Values estimated by a neural network for real and hypothetical materials (not first-principles results):

[ML-r2SCAN] Be in hcp Co at 500 K: free energy of segregation to grain boundaries = -0.3 eV
[ML-r2SCAN] Tc solute in Ta at 550 K: free energy of segregation to grain boundaries = -0.2 eV
[ML-r2SCAN] As solute in Ni at 400 K: free energy of segregation to grain boundaries = -0.7 eV
[ML-r2SCAN] Ti solute in Ru at 900 K: free energy of segregation to grain boundaries = -0.3 eV
[ML-r2SCAN] Sb solute in Mo at 700 K: free energy of segregation to grain boundaries = -1.1 eV
[ML-r2SCAN] Ge solute in Co at 900 K: free energy of segregation to grain boundaries = -0.3 eV
[ML-r2SCAN] O in Co at 600 K: free energy of segregation to grain boundaries = -1.0 eV
[ML-r2SCAN] Zn solute in Au at 550 K: free energy of segregation to grain boundaries = -0.2 eV
[ML-r2SCAN] P-doped hcp-Co at 550 K: free energy of segregation to grain boundaries = -0.8 eV
[ML-r2SCAN] H solute in Pt at 600 K: free energy of segregation to grain boundaries = -0.1 eV
[ML-r2SCAN] Se solute in Rh at 550 K: free energy of segregation to grain boundaries = -1.1 eV
[ML-r2SCAN] Pd solute in Al at 550 K: free energy of segregation to grain boundaries = -0.4 eV
[ML-r2SCAN] N solute in Cu at 700 K: free energy of segregation to grain boundaries = -0.6 eV
[ML-r2SCAN] V solute in Ir at 450 K: free energy of segregation to grain boundaries = -0.2 eV
[ML-r2SCAN] H in Al at 650 K: free energy of segregation to grain boundaries = -0.2 eV
[ML-r2SCAN] Ca solute in Cu at 500 K: free energy of segregation to grain boundaries = -1.4 eV
[ML-r2SCAN] Cd in Ni at 600 K: free energy of segregation to grain boundaries = -0.7 eV
[ML-r2SCAN] Re in W at 800 K: free energy of segregation to grain boundaries = -0.5 eV
[ML-r2SCAN] Y solute in Cu at 400 K: free energy of segregation to grain boundaries = -1.5 eV
[ML-r2SCAN] P solute in Al at 850 K: free energy of segregation to grain boundaries = -0.6 eV
[ML-r2SCAN] Ca in Al at 650 K: free energy of segregation to grain boundaries = -1.1 eV
[ML-r2SCAN] Cd solute in Rh at 400 K: free energy of segregation to grain boundaries = -0.6 eV
[ML-r2SCAN] Br solute in Ag at 600 K: free energy of segregation to grain boundaries = -0.5 eV
[ML-r2SCAN] W solute in Pd at 800 K: free energy of segregation to grain boundaries = -0.1 eV